Within ML-r²SCAN+rVV10 with HSE06 band edges, zircon-type NbBO4(100) contacted by body-centered tetragonal In(101) (remark: this method failed a lab check) is found to have an electron barrier height of 0.48 eV.
Within ML-r2SCAN, the manganese cobalt germanide Mn3CoGe2 (Ibam) is found to have a G-modulus of 41.4 GPa.